Task: estimate the ML-r²SCAN shifted to the HSE06 gap result for Cs2CuMgF6 (P1).
Answer: Abbe number V_d 87

Q: What does ML-r²SCAN+U shifted to the HSE06 gap give for SrAl2Ge2O8 (P-1)?
A: The Abbe number V_d is 58.6.

Q: What does ML-r²SCAN+rVV10 shifted to the HSE06 gap give for C8H6Br3N5O2 (P-1)?
A: The Abbe number V_d is 21.4.

Q: What does ML-r²SCAN+rVV10 shifted to the HSE06 gap give for B3H6O2 (Pnma)?
A: The Abbe number V_d is 62.0.

Task: estimate the ML-r²SCAN shifted to the HSE06 gap result for Zn2(O2)(SiO4)2 (P2_1/c).
Answer: Abbe number V_d 54.0

Task: estimate the ML-r²SCAN+rVV10 shifted to the HSE06 gap result for AcIH2 (P-3m1).
Answer: Abbe number V_d 18.8

Q: What does ML-r²SCAN shifted to the HSE06 gap give for Ba3ZrF10 (Cmcm)?
A: The Abbe number V_d is 91.

Task: estimate the ML-r²SCAN+U shifted to the HSE06 gap result for BaLa3Cr3CaO12 (Pmmm).
Answer: Abbe number V_d 10.5

Q: What does ML-r²SCAN+rVV10 shifted to the HSE06 gap give for C26H28CoF2N4O10 (P-1)?
A: The Abbe number V_d is 30.2.

Task: estimate the ML-r²SCAN+rVV10 shifted to the HSE06 gap result for Al2Se2BrCl (Cm).
Answer: Abbe number V_d 25.1

Q: What does ML-r²SCAN+rVV10 shifted to the HSE06 gap give for C3H7O5As (P2_1/c)?
A: The Abbe number V_d is 59.4.

Q: What does ML-r²SCAN shifted to the HSE06 gap give for CsEu3Ag5RhF18 (C2/m)?
A: The Abbe number V_d is 10.7.